Properties predicted by machine learning for known or invented materials (not calculations)

Compound  Space group  Method  Predicted band gap [eV]
CaMg3Ge2  #12  ML-HSE  0.00
V20P5C6S5N4  Pmm2  ML-HSE  0.00
BaLiIn2AgSe7  #2  ML-HSE  1.43
KRbAl2Br8  #148  ML-HSE  5.64
C6H4N2S3  #9  ML-HSE  2.95
Na4CaCdIrO7  #12  ML-HSE  1.99
HfRu5Cu2  #143  ML-HSE  0.00
K4Mn12Te3S21  #164  ML-HSE  0.00
EuAuSb  #194  ML-HSE  0.00
CaCu2GeS4  #121  ML-HSE  2.44
AlZnAgS3  #121  ML-HSEsol  2.90
Ca3Pt2Sn2  #12  ML-HSE  0.00
Ag2BeGeSe4  #82  ML-DD-RSH-CAM with spin-orbit coupling  2.04
MgHg2SBrO3  #1  ML-HSE  2.48
Mg2PO4  Immm  ML-HSE  4.52
PaTl2InPbBr8Cl  P21/c  ML-HSE  2.99